Output of a DFT surrogate (not calculations):

1. P21/c MoO2(10-1) on P63/mmc MoSe2(0001): ML-r2SCAN+rVV10 with HSE06 band edges (remark: this method failed a lab check) Schottky barrier to the conduction band 1.06 eV
2. P63/mmc RhTe(10-10) on P42/mnm Bi2MgO6(101): ML-r2SCAN+rVV10 with HSE06 band edges (remark: this method failed a lab check) Schottky barrier to the conduction band -0.80 eV